formula & space group & case & method & remark & result \\
\hline
Cd$_{7}$MnSe$_{7}$O$_{31}$ & P$\bar{3}$, No. 147 & - & ML-r2SCAN+rVV10 & - & shear modulus 24.6 GPa \\
TiN(001) on HfO2(−111) (baddeleyite structure) & - & - & ML-r2SCAN+rVV10 & this method failed a lab check & work of separation 1.26 J/m² \\
MnRu2(As2O7)2 & P-1 & at 300 K & ML-r²SCAN & - & isotopically pure lattice thermal conductivity 3.8 W/(m K) \\
a-P–B–O–N (21.1 at.% P, 16.6 at.% B, 31.1 at.% O and 31.1 at.% N) & - & - & ML-r2SCAN+rVV10 & a learned potential made the glass & density 2.53 g/cm³ \\